{"formula": "a-Se0.58Si0.3Sb0.12", "xc": "ML-r²SCAN+D3", "remark": "a learned potential made the glass", "per-atom formation energy [eV/atom]": -0.29}
{"formula": "(22-1)-oriented Nb6 S1 surface", "sg": "C2/c, No. 15", "xc": "ML-r2SCAN meta-GGA", "WF [eV]": 3.86}
{"formula": "Fe1 Pd1 Rh2", "sg": "R-3m, No. 166", "xc": "ML-r2SCAN meta-GGA", "intrinsic resistivity at 300 K [micro-ohm cm]": 14.1}
{"formula": "amorphous Zn48Zr34Y18 oxide", "xc": "ML-r²SCAN+rVV10", "remark": "a learned potential made the glass", "modulus of elasticity in tension [GPa]": 112}
{"formula": "a-Zn0.59Sn0.27W0.14O1.55", "xc": "ML-r²SCAN+rVV10", "remark": "a learned potential made the glass", "mass density ρm [g/cm^3]": 6.30}
{"formula": "O4 Sc1 Se8 Y7", "sg": "P2_1/c, No. 14", "xc": "ML-r2SCAN meta-GGA", "compression modulus [GPa]": 79}
{"formula": "film of largely disordered Pb3Pt on a-ZrO2, with 2 O/nm² at the interface", "xc": "ML-r2SCAN meta-GGA", "remark": "a learned potential made the glass", "unrelaxed W_sep [J m-2]": 1.44}
{"formula": "In0.875Ga0.125P/In0.4375Ga0.5625As0.125Sb0.875 on GaSb(001)", "xc": "ML-HSE06 + spin-orbit coupling", "remark": "this method failed a lab check", "conduction-band offset (In0.4375Ga0.5625As0.125Sb0.875 minus In0.875Ga0.125P) [eV]": 0.23}
{"formula": "Hf0.82B0.15Mo0.03 metallic glass", "xc": "ML-r2SCAN meta-GGA", "remark": "a learned potential made the glass; the modulus is about 15% above a fully relaxed glass's", "modulus of elasticity in tension [GPa]": 104}
{"formula": "amorphous silicon zirconium oxynitride (Zr/(Si+Zr) = 0.16, N/(N+O) = 0.4)", "xc": "ML-r²SCAN+rVV10", "remark": "a learned potential made the glass", "energy of formation ΔEf [eV/atom]": -2.21}
{"formula": "a-Ge0.61Nb0.3Ba0.09O2.06", "xc": "ML-r²SCAN with HSE06's shift", "remark": "a learned potential made the glass; this method failed a lab check", "predicted Tauc gap [eV]": 4.67}
{"formula": "Y2SnTe", "sg": "C2/c", "xc": "ML-HSE06 hybrid DFT", "E_f [eV/atom]": -1.27}